At 300 K, RbHoCdSe₃ has an ML-estimated transverse sound velocity of 1.55 km/s.
Be₁.₃Zn₀.₇SiO₄? ML-estimated shear wave velocity is 4.84 km·s⁻¹.